Estimated by a model fitted to DFT

Crystal  Method  Remark  Work of separation [J m-2]
P4/mmm MnPd(001) on Pm-3m KTaO3(100)  ML-estimated r²SCAN+rVV10  this method failed a lab check: work of separation  0.75
Sr2NI(0001) covered by AgCuS(100)  ML-estimated r²SCAN+rVV10  -  0.45
PtCoO2(0001) covered by LiPd(10-10)  ML-estimated r²SCAN+rVV10  -  4.48
LiGa(111) covered by RuAl(110)  ML-estimated r²SCAN+rVV10  -  2.54
P63/mmc AlTi4N3(0001) on P63/mmc NiAs(10-11)  ML-estimated r²SCAN+rVV10  -  4.49
Ag(111) covered by LaGa2(10-12)  ML-estimated r²SCAN+rVV10  -  1.7
ErAuSn(110) covered by RuTe2(110)  ML-estimated r²SCAN+rVV10  -  2.07
ErAs(100) covered by Yb3Si5(10-11)  ML-estimated r²SCAN+rVV10  -  1.24
C2/m TaAs2(20-1) on Im-3m Li(110)  ML-estimated r²SCAN+rVV10  -  2.17
Y3TaO7(110) covered by hexagonal ZnS(10-10) [4H polytype]  ML-estimated r²SCAN+rVV10  -  1.05
NbB2(0001) covered by YbPd(111)  ML-estimated r²SCAN+rVV10  -  3.74
Sr2SnS4(100) covered by TbN(100)  ML-estimated r²SCAN+rVV10  -  0.68